Si$_{9}$H$_{6}$F$_{3}$NOS (P$\bar{1}$, no. 2) was studied in ML-r2SCAN+rVV10, where its elastic constant (C44) equals 9.1 GPa.

Sr4PtGe3 (Pmm2) was studied in ML-DFT-r2SCAN, where its unscreened plasma energy of free electrons equals 2.62 eV.

Within ML-r2SCAN+rVV10 shifted to the HSE06 gap, C$_{25}$H$_{24}$KN$_{8}$O$_{3}$P (P1, no. 1) is found to have a direct absorption at 589 nm of 0.0 per μm.

Within ML-DFT-r2SCAN, Ru2GaAl (Fm-3m) is found to have a transverse sound speed of 3.46 km/s.

Hf$_{3}$Sc$_{4}$AlGa$_{2}$Pd$_{2}$C$_{3}$ (P4/mmm, no. 123) was studied in ML-DFT-r2SCAN, where its permittivity at 633 nm (ε2) equals 18.9.

Within ML-DFT-r2SCAN, La$_{2}$WMoSb$_{2}$O$_{12}$ (P2$_{1}$, no. 4) is found to have an electron mass (along c) of 5.8 m_e.

Within ML-DFT-r2SCAN, NbC (P-6m2) is found to have a highest phonon frequency of 693 cm-1.

Within ML-DFT-r2SCAN, AlSi$_{3}$Ge$_{7}$Mo$_{4}$ (I$\bar{4}$m2, no. 119) is found to have a reflectance (450 nm) of 51.8 %.

Within ML-DFT-r2SCAN, Ti$_{2}$NbNiN (P4/mmm, no. 123) is found to have a colour CIELAB (L*) of 78.1.

PdZnAl$_{4}$As$_{4}$ (I$\bar{4}$, no. 82) was studied in ML-r2SCAN shifted to the HSE06 gap, where its predicted onset above band gap equals 0.209 eV.

Within ML-DFT-r2SCAN, La$_{3}$Ir$_{4}$Ge$_{4}$ (Pnma, no. 62) is found to have a magnetisation of 0.023 T.

Within ML-DFT-r2SCAN, BaCo$_{2}$H$_{3}$ (Cmce, no. 64) is found to have an elastic constant (C12) of 35 GPa.

Mg$_{6}$Zn$_{30}$Cu$_{5}$Ag$_{4}$ (P4$_{2}$/mnm, no. 136) was studied in ML-DFT-r2SCAN, where its states at the Fermi level equals 0.220 per eV per atom.

Zr6Ni16Ge7 (P-6) was studied in ML-DFT-r2SCAN, where its lowest plasmon equals 18.0 eV.

Within ML-r2SCAN+rVV10, Zn$_{8}$In$_{6}$Te$_{3}$Se$_{8}$S$_{6}$ (P$\bar{4}$2m, no. 111) is found to have a vibrational free energy (50 K) of 28.5 meV/atom.

Within ML-DFT-r2SCAN, Mg$_{2}$Sb$_{2}$O$_{7}$ (Imma, no. 74) is found to have an ionic permittivity of 13.1.